ML estimates for possibly hypothetical materials (not first-principles results):

Q: What does ML-r2SCAN give for spinel Sc2ZnO4?
A: The effective mass of a hole (m*h) is 1.9 m_e.

Q: What does ML-r2SCAN+rVV10 give for Sn2Al6Ca4Sr2Te23 (C2, #5)?
A: The effective mass of a hole (m*h) is 1.9 m_e.

Task: estimate the ML-r2SCAN result for Bi3TeS2F3 (P4/nmm).
Answer: effective mass of a hole (m*h) 0.4 m_e

Task: estimate the ML-r2SCAN+rVV10 result for Sn2SrP4 (I222, #23).
Answer: effective mass of a hole (m*h) 0.6 m_e

Task: estimate the ML-r2SCAN+rVV10 result for C23H28Br2S5 (C2, #5).
Answer: effective mass of a hole (m*h) 12 m_e

Task: estimate the ML-r2SCAN result for PdGaTl2Sc2O8 (P-1, #2).
Answer: effective mass of a hole (m*h) 4 m_e

Task: estimate the ML-r2SCAN result for LaKO2 (R-3m, #166).
Answer: effective mass of a hole (m*h) 3.1 m_e

Q: What does ML-r2SCAN+rVV10 give for Bi3UGdCs2Se9 (Pca2_1, #29)?
A: The effective mass of a hole (m*h) is 7 m_e.

Q: What does ML-r2SCAN give for MgRbF4 (C2/c, #15)?
A: The effective mass of a hole (m*h) is 9 m_e.

Task: estimate the ML-r2SCAN result for Sn7Tl5LiCs6 (P1, #1).
Answer: effective mass of a hole (m*h) 1.7 m_e

Task: estimate the ML-r2SCAN+rVV10 result for C4H2CdN2O2 (C2/c, #15).
Answer: effective mass of a hole (m*h) 5 m_e

Task: estimate the ML-r2SCAN result for KEr(SO4)2 (potassium erbium double sulfate) (P2_1/c, #14).
Answer: effective mass of a hole (m*h) 12 m_e